Calculated results with some random noise added

Migration of the Pd(Cu)–V(Cu) pair in copper was studied in approximate DFT-r2SCAN, where its barrier to long-range migration in three dimensions equals 0.74 eV.

Mo hopping between interstitial positions in lanthanum oxide (P-3m1) (hexagonal, charge state +2) was studied in approximate DFT-r2SCAN (remark: The lowest form's or the saddle's largest moves, in the smaller cell and then in HSE06, add up to over 0.8 Å, so HSE06's value is less sure; If the spin changes on the way, to 2 unpaired electrons, the barrier in r2SCAN could be as low as 2.43 eV; If the spin changes on the way, to 2 unpaired electrons, the barrier in HSE06 could be as low as 2.43 eV), where its Em in the (0 0 1) plane equals 3.1 eV.

Within approximate DFT-HSE06, Cr migration by the interstitial mechanism in MoS2 (P63/mmc) (bulk 2H, charge +1, unpaired electrons: 5) is found to have an Em in the (0 0 1) plane of 0.34 eV.

Fe migration by the interstitial mechanism in InGaZnO4 (P2/m) (ordered crystalline, charge +3, unpaired electrons: 5) was studied in approximate DFT-r2SCAN, where its migration energy along [0 1 0] equals 1.31 eV.